Surrogate-model predictions

## diamond cubic Si, nearest-neighbour pair of the Cr interstitial and a vacant Si site
ML-predicted HSE06 results
binding energy of the neutral pair: 2.87 eV

## wurtzite GaN, magnesium on the gallium site next to a missing gallium atom
estimated HSE06 results
binding energy for Mg_Ga(-1) + v_Ga(+1) → Mg_Ga–v_Ga(0): 0.56 eV

## o-HfO2 (Pca21), interstitial H atom as a nearest neighbour of Te at a site normally held by O
ML-predicted HSE06 results
binding energy of the +5 complex: -0.26 eV

## beta-Ga2O3 (C2/m), first-neighbour pair formed by the F_O substitutional defect and one Zr atom in place of a host Ga atom
estimated HSE06 results
defect-pair binding energy for F_O(+1) + Zr_Ga(+1) → F_O–Zr_Ga(+2): -0.62 eV

## alpha-Al2O3 (R-3c), single Hf atom replacing Al immediately neighbouring one Na atom in an interstitial position
estimated HSE06 results
binding energy (positive if they attract) (Fermi level at the valence band's top): -0.3 eV

## 4H-SiC, Sb occupying one Si site and P substituting for C side by side
surrogate HSE06 results
charge-conserving binding energy for P_C(+1) + Sb_Si(+1) + 2 e⁻ → P_C–Sb_Si(0): 0.18 eV

## anatase TiO2 (I41/amd), substitutional W on the Ti site next to one Si atom in place of a host Ti atom
ML-predicted HSE06 results
binding energy (attraction positive) for Si_Ti(+1) + W_Ti(+2) → Si_Ti–W_Ti(+3): 0.03 eV

## low quartz (SiO2), substitutional As on the Si sublattice paired with a Li atom at an interstitial site
ML-estimated HSE06 results
binding energy with pair and constituents neutral: 4.89 eV

## rutile GeO2, first-neighbour pair formed by the Fe_Ge substitutional defect and the Na-on-Ge substitution
surrogate HSE06 results
binding energy (positive if they attract) (Fe_Ge(0) + Na_Ge(-1) → Fe_Ge–Na_Ge(-1)): 1.09 eV

## Hf0.5Zr0.5O2 in hafnia's polar orthorhombic form, with Hf and Zr in alternate (001) planes, Ag on Zr's site next to interstitial F
ML-estimated HSE06 results
binding energy (positive if they attract) (between neutral defects): 1.31 eV

## monoclinic ZrO2, C on Zr's site next to interstitial Be
estimated HSE06 results
E_B (neutral): 3.45 eV

## wurtzite AlN, Fe_Al-Fe_Al pair
ML-predicted HSE06 results
binding energy (positive if they attract) (Fe_Al(0) + Fe_Al(+1) → Fe_Al–Fe_Al(+1)): 0.12 eV